# A fitted model's guesses

ML-r²SCAN+U gives Cs3V6O2(AsO4)2(As2O7)4 (P-3m1) an elastic constant (C12) of 36 GPa.

ML-r²SCAN gives monoclinic La2Ga2Ge3 (No. 12) a density of 6.42 g/cm³.

ML-r²SCAN predicts that orthorhombic Ba4Pd3Pt (No. 25) has an elastic constant (C11) of 59 GPa.

ML-r²SCAN gives rhombohedral Ag6Ga8Sn (No. 148) a least unscreened plasma energy over polarisations of 4.99 eV.

ML-r²SCAN gives Cu6Pd16Si7 (Fm-3m) a cohesive energy of 4.68 eV/atom.

ML-r²SCAN+U predicts that tetragonal MnRh2O6 (No. 136) has a zero point energy of 78 meV/atom.

ML-r²SCAN+rVV10 shifted to the HSE06 gap predicts that K2NaGaF6 (P21/c) has a refractive index at long wavelengths of 1.408.

ML-r²SCAN gives trigonal Y7MgV9GaGe14 (No. 156) an interband ε2 (0.5 eV) of 37.8.